Properties predicted by machine learning for real and hypothetical materials

| Crystal | Symmetry | System | Theory | Result |
|---|---|---|---|---|
| Sn6Nb2O17 (tin niobium oxide) | C2 | - | ML-r²SCAN | mh 3.6 m_e |
| LiBa4Ge2OP5 | P-1 | (111) face | ML-r²SCAN | ionization potential 3.10 eV |
| SrCuAg2PS5 | P-1 | - | ML-r²SCAN | electronic dielectric constant 6.38 |
| Dy3In2Al3 intermetallic | Cmcm | (112) face | ML-r²SCAN | vacuum work function 3.85 eV |